Estimates, from a fitted model

# ML-estimated formation energy [eV/atom]; ML-estimated Debye θ [kelvin]
Cs3TbI6, -1.75, 98.1
NbCl3S, -1.31, 187
LuBr3 (lutetium bromide), -2.12, 136
BaH6SO7 (space group Cc), -1.59, 298
TiBe2Cl8, -1.68, 193
Pr3GaBr12, -2.01, 159
Bi2Pb2O7, -1.11, 296
KHgCl3, -1.40, 156